Estimated by a model fitted to DFT

{"compound": "HoHg(100) (Pm-3m)/Pd4S(001) (P-421c) junction", "method": "ML-estimated r²SCAN+rVV10", "separation work [J m⁻²]": 4.4}
{"compound": "I41md NbP(103) on Cmc21 K2Se3(110)", "method": "ML-estimated r²SCAN+rVV10", "remark": "this method failed a lab check: work of separation", "separation work [J m⁻²]": 0.9}
{"compound": "Ti6Ge5(110) (Ibam)/TiH2(101) (I4/mmm) junction", "method": "ML-estimated r²SCAN+rVV10", "separation work [J m⁻²]": 2.5}
{"compound": "W(110) coating on V2C(110)", "method": "ML-estimated r²SCAN+rVV10", "remark": "this method has passed no lab check, and failed one on pairs that react", "ideal work of separation (W_sep) [J m⁻²]": 4.8}
{"compound": "ZnSb2O6(100) (P42/mnm)/LaP(100) (Fm-3m) junction", "method": "ML-estimated r²SCAN+rVV10", "separation work [J m⁻²]": 1.6}
{"compound": "Sr(111) coating on BaO-terminated BaTiO3(001)", "method": "ML-estimated r²SCAN+rVV10", "remark": "this method failed a lab check: a work of adhesion's change between two substrates", "ideal work of separation (W_sep) [J m⁻²]": 0.4}
{"compound": "Ce(001) coating on NbB(010)", "method": "ML-estimated r²SCAN+rVV10", "remark": "this method has passed no lab check, and failed one on pairs that react", "ideal work of separation (W_sep) [J m⁻²]": 3.5}
{"compound": "AlInN2(010) (Pmc21) [wurtzite (10-10)]/SrTiN2(001) (P4/nmm) junction", "method": "ML-estimated r²SCAN+rVV10", "separation work [J m⁻²]": 1}